Estimates for ideal, clean interfaces

Compound & Functional & Remark & Work of separation [J/m²] \\
\hline
Pnma Cr3C2(001) on Pnma CaZrO3(100) & ML-r2SCAN+rVV10 & this method failed a lab check: work of separation & 2.29 \\
Os(0001) bonded to La-terminated La₂SiO₅(010) (X1 oxyorthosilicate structure) & ML-r2SCAN+rVV10 & this method failed a lab check: a work of adhesion's change between two substrates & 1.1 \\
P6422 TaSi2(10-10) on P4/mbm Mo3B2(100) & ML-r2SCAN+rVV10 & - & 4.84 \\
Ce(001) bonded to OsB₂(210) (ruthenium diboride structure) & ML-r2SCAN+rVV10 & this method has passed no lab check, and failed one on pairs that react & 3.8 \\
Pd(111) on top of ZrGeO₄(103) & ML-r2SCAN+rVV10 & this method failed a lab check: work of separation & 1.44 \\
Fm-3m Ir(111) on R-3m CaCN2(01-12) & ML-r2SCAN+rVV10 & this method failed a lab check: work of separation & 1.1 \\
Pm-3m TmTl(111) on R-3m Bi2GeTe4(0001) & ML-r2SCAN+rVV10 & this method failed a lab check: work of separation & 1.82 \\
Pm-3m ScPt(110) on R-3m TlBiS2(10-14) & ML-r2SCAN+rVV10 & this method failed a lab check: work of separation & 1.97 \\
ThN(100) on top of LuRh₂(110) & ML-r2SCAN+rVV10 & - & 3.49 \\
Ni₃Sn₄(001) on top of HoMg(110) & ML-r2SCAN+rVV10 & - & 2.45 \\
MoB(001) on top of Zr₅Si₃(101̄0) & ML-r2SCAN+rVV10 & - & 4.16 \\
Fm-3m NiSi2(111) on Cmcm CaAg(010) & ML-r2SCAN+rVV10 & - & 1.85 \\
VB(010) on top of Zn₂SnO₄(010) [spinel (110)] & ML-r2SCAN+rVV10 & this method failed a lab check: work of separation & 4.18 \\
Zr₃O(101̄1) on top of Ti(101̄0) & ML-r2SCAN+rVV10 & - & 3.69 \\
Fm-3m Au(110) on Pnma BaCl2(001) & ML-r2SCAN+rVV10 & this method failed a lab check: work of separation & 0.56 \\
Tm(101̄0) on top of Ni₃Ge(100) & ML-r2SCAN+rVV10 & - & 4.29 \\
WSi₂(001) on top of Nb(110) & ML-r2SCAN+rVV10 & - & 4.63 \\
Ir₃Si(101) on top of MgAg(110) & ML-r2SCAN+rVV10 & - & 3.38 \\
NbSe₃(001) on top of Au(100) & ML-r2SCAN+rVV10 & - & 1.05 \\
Hf(0001) on top of InSe(0001) [P6₃/mmc] & ML-r2SCAN+rVV10 & this method failed a lab check: work of separation & 1.84 \\
Pm-3m Ti3AlC(110) on Fd-3m Ca2Nb2O7(110) & ML-r2SCAN+rVV10 & this method failed a lab check: work of separation & 1.92 \\
P6/mmm ScB2(10-11) on P42/mnm MgTa2O6(100) & ML-r2SCAN+rVV10 & this method failed a lab check: work of separation & 1.75 \\
Hf₂S(101̄0) on top of SrF₂(110) & ML-r2SCAN+rVV10 & this method failed a lab check: work of separation & 0.64 \\
Na(110) on top of Y₃Ge₅(001) & ML-r2SCAN+rVV10 & - & 1.01 \\
FeRh(100) on top of CdTe(100) & ML-r2SCAN+rVV10 & this method failed a lab check: work of separation & 1.95 \\
Pt(001) bonded to Ta-terminated TaN(101̄1) (tungsten carbide structure) & ML-r2SCAN+rVV10 & this method has passed no lab check, and failed one on pairs that react & 5.76 \\
fcc Co(100) on top of BaTe₂(112) & ML-r2SCAN+rVV10 & this method failed a lab check: work of separation & 1.58 \\
NbC(100) on top of Cu₂HgSiS₄(110) & ML-r2SCAN+rVV10 & this method failed a lab check: work of separation & 0.73 \\
P42/mnm MoO2(100) on F-43m InSb(100) & ML-r2SCAN+rVV10 & this method failed a lab check: work of separation & 0.48 \\
Ti₃AlC(111) on top of MgGeP₂(100) & ML-r2SCAN+rVV10 & this method failed a lab check: work of separation & 3.01 \\
Fd-3m Fe3O4(110) on Cc Cu2SiS3(010) & ML-r2SCAN+rVV10 & this method failed a lab check: work of separation & 0.89 \\
Cu(110) on top of TiNiSn(110) & ML-r2SCAN+rVV10 & this method failed a lab check: work of separation & 2.93 \\